ML estimates for known or invented materials:

[ML-r2SCAN+rVV10] amorphous Ba45Zr34Si21 oxide (remark: a learned potential made the glass): formation energy = -3.39 eV per atom